Approximate values from a learned model for real and hypothetical materials (not simulated directly):

Q: What does ML-r2SCAN+rVV10 give for amorphous MgO-SiO2-TiO2 (molar ratio 54:26:20) (remark: a learned potential made the glass)?
A: The formation energy E_f is -3.06 eV per atom.

Q: What does ML-r2SCAN+rVV10 give for amorphous Te79S11Sn10 (remark: a learned potential made the glass)?
A: The formation energy E_f is 0.04 eV per atom.

Q: What does ML-r2SCAN+rVV10 give for amorphous ZrO2-Na2O (molar ratio 73.4:26.6) (remark: a learned potential made the glass)?
A: The formation energy E_f is -3.19 eV per atom.

Q: What does ML-r2SCAN+rVV10 give for amorphous Cu55B45 oxynitride with 65% N (remark: a learned potential made the glass)?
A: The formation energy E_f is -0.85 eV per atom.

Task: estimate the ML-r²SCAN result for amorphous Fe61Si19Zr15Ta5 (remark: a learned potential made the glass).
Answer: formation energy E_f -0.14 eV per atom

Q: What does ML-r2SCAN+rVV10 give for amorphous Al87Y13 oxynitride with 13% N (remark: a learned potential made the glass)?
A: The formation energy E_f is -3.03 eV per atom.

Task: estimate the ML-r2SCAN+rVV10 result for amorphous As23Zr19Se58 (remark: a learned potential made the glass).
Answer: formation energy E_f -0.61 eV per atom

Task: estimate the ML-r2SCAN+rVV10 result for amorphous Zr54La46 oxynitride with 25% N (remark: a learned potential made the glass).
Answer: formation energy E_f -3.16 eV per atom

Q: What does ML-r2SCAN+rVV10 give for amorphous Ga5In27Si68 (remark: a learned potential made the glass)?
A: The formation energy E_f is 0.14 eV per atom.

Task: estimate the ML-r2SCAN+rVV10 result for amorphous Si0.72Ge0.15B0.13O0.68N0.83 (remark: a learned potential made the glass).
Answer: formation energy E_f -1.64 eV per atom

Q: What does ML-r2SCAN+rVV10 give for amorphous Lu2O3-ZnO-Al2O3 (molar ratio 42.2:43.8:14.1) (remark: a learned potential made the glass)?
A: The formation energy E_f is -3.10 eV per atom.

Task: estimate the ML-r2SCAN+rVV10 result for amorphous Al2O3-La2O3-HfO2 (molar ratio 55.7:33:11.3) (remark: a learned potential made the glass).
Answer: formation energy E_f -3.48 eV per atom

Task: estimate the ML-r²SCAN result for amorphous B27Si73 (remark: a learned potential made the glass).
Answer: formation energy E_f 0.26 eV per atom

Q: What does ML-r²SCAN give for amorphous Ti90Ta10 (remark: a learned potential made the glass)?
A: The formation energy E_f is 0.13 eV per atom.

Task: estimate the ML-r²SCAN result for amorphous Fe86B11Ni3 (remark: a learned potential made the glass).
Answer: formation energy E_f 0.08 eV per atom

Task: estimate the ML-r2SCAN+rVV10 result for amorphous Se43Ge20Sb19Te18 (remark: a learned potential made the glass).
Answer: formation energy E_f -0.12 eV per atom